Surrogate-model predictions

Formula & Symmetry & System & Method & Remark & Result \\
\hline
sphalerite-type CdTe & - & tantalum atom occupying a cadmium lattice site next to the vanadium interstitial & ML-HSE & - & binding energy (positive if they attract) (between neutral defects) -0.15 eV \\
tetragonal ZrO$_2$ & - & ruthenium interstitial migration, q = +2 & ML-predicted r²SCAN & - & migration barrier 2.56 eV \\
bulk 2H-MoS$_2$ & - & aluminum interstitial migration, q = -1 & ML-estimated r²SCAN & - & migration barrier 1.23 eV \\
HfZrO$_4$ & Pc, no. 7 & magnesium atom occupying a zirconium lattice site next to the manganese interstitial, alloy with ordered site occupancy & surrogate HSE & - & binding energy (positive if they attract) (Fermi level at the conduction band's bottom) -0.18 eV \\
diamond-cubic Ge & Fd-3m, no. 227 & chlorine interstitial next to the lithium interstitial & ML-predicted HSE & shallow levels aren't counted & transition level above valence band (+1/0) 0.59 eV \\
beta-Si$_3$N$_4$ & - & lithium atom occupying a silicon lattice site next to a scandium atom occupying a silicon lattice site & estimated HSE & - & binding energy (positive if they attract) (Li_Si(+1) + Sc_Si(0) → Li_Si–Sc_Si(+1)) 1.41 eV \\
rutile SnO$_2$ & P4$_2$/mnm, no. 136 & silver atom occupying a tin lattice site next to an indium atom occupying a tin lattice site & ML-estimated HSE & shallow levels aren't counted & transition level below conduction band (-3/-4) 0.29 eV \\
rutile GeO$_2$ & - & lanthanum interstitial migration, q = +3 & ML-predicted r²SCAN & - & migration barrier 1.78 eV \\
diamond-cubic C & - & carbon-vacancy-assisted migration of carbon-site yttrium, q = +3 & estimated HSE & - & migration barrier 8.45 eV \\
monoclinic HfO$_2$ & - & lutetium atom occupying a hafnium lattice site next to a manganese atom occupying a hafnium lattice site & estimated HSE & - & binding energy (positive if they attract) (Fermi level at mid-gap) -0.08 eV \\
hexagonal La$_2$O$_3$ & - & lanthanum-vacancy-assisted migration of lanthanum-site copper, q = -5 & ML-r²SCAN & - & migration barrier 1.36 eV \\
zinc-blende ZnSe & F-43m, no. 216 & carbon atom occupying a selenium lattice site next to the selenium self-interstitial & ML-predicted HSE & - & binding energy (positive if they attract) (between neutral defects) 1.8 eV \\